## PdIr3Se8 (C2/m, monoclinic)
ML-r2SCAN+rVV10 results
bare plasma frequency ωpl: 3.5 eV

## Ba3SrY3 (Pm, monoclinic)
ML-r²SCAN results
bare plasma frequency ωpl: 1.1 eV